Surrogate-model predictions

{"compound": "cubic ZrC (100) on a pyroxene-type BiGaO3 (100) substrate", "method": "surrogate r2SCAN+rVV10", "remark": "this method failed a lab check: work of separation", "work of separation [J/m²]": 1.5}
{"compound": "cubic GaSb (100) on a tetragonal Cu2CdSiTe4 (001) substrate", "method": "surrogate r2SCAN+rVV10", "work of separation [J/m²]": 1.21}
{"compound": "face-centered cubic Pb (100) on a MgCu2-type HfMo2 (100) substrate", "method": "surrogate r2SCAN+rVV10", "work of separation [J/m²]": 2.82}
{"compound": "Cu (001)/Ni2Si (101) interface", "method": "surrogate r2SCAN+rVV10", "remark": "this method has passed no lab check, and failed one on pairs that react", "work of separation [J/m²]": 3.42}
{"compound": "body-centered cubic K (111) on a trigonal Sm2O2S (0001) substrate", "method": "surrogate r2SCAN+rVV10", "remark": "this method failed a lab check: work of separation", "work of separation [J/m²]": 0.46}
{"compound": "t-ZrO2 (100) on a cubic C (100) substrate", "method": "surrogate r2SCAN+rVV10", "work of separation [J/m²]": 1.35}
{"compound": "tetragonal WSi2 (110) on a cubic SrHg (100) substrate", "method": "surrogate r2SCAN+rVV10", "work of separation [J/m²]": 2.09}
{"compound": "L12 ScRh3 (100) on an orthorhombic Ti6Ge5 (010) substrate", "method": "surrogate r2SCAN+rVV10", "work of separation [J/m²]": 4.69}
{"compound": "foordite SnNb2O6 (100) on a 1:2 ordered perovskite Ba3MgNb2O9 (0001) substrate", "method": "surrogate r2SCAN+rVV10", "work of separation [J/m²]": 1.13}
{"compound": "Pm-3m ScPt3(100) on R-3m B6O(0001)", "method": "surrogate r2SCAN+rVV10", "remark": "this method failed a lab check: work of separation", "work of separation [J/m²]": 3.9}
{"compound": "Li (110)/Ta2O5 (110) interface", "method": "surrogate r2SCAN+rVV10", "remark": "this method failed a lab check: a work of adhesion's change between two substrates", "work of separation [J/m²]": 2.15}
{"compound": "hexagonal WN (0001) on a face-centered cubic Al (110) substrate", "method": "surrogate r2SCAN+rVV10", "work of separation [J/m²]": 4.35}
{"compound": "F-43m ZnTe(110) on F-43m BeSe(110)", "method": "surrogate r2SCAN+rVV10", "work of separation [J/m²]": 0.17}
{"compound": "rhombohedral ZnPtF6 (01-12) on a rhombohedral AgScO2 (0001) substrate", "method": "surrogate r2SCAN+rVV10", "work of separation [J/m²]": 0.7}
{"compound": "monoclinic As2Te3 (001) on a stannite-type Ag2ZnSnS4 (001) substrate", "method": "surrogate r2SCAN+rVV10", "work of separation [J/m²]": 0.48}
{"compound": "tetragonal SnO2 (110) on an orthorhombic Ag2GeS3 (110) substrate", "method": "surrogate r2SCAN+rVV10", "work of separation [J/m²]": 1.03}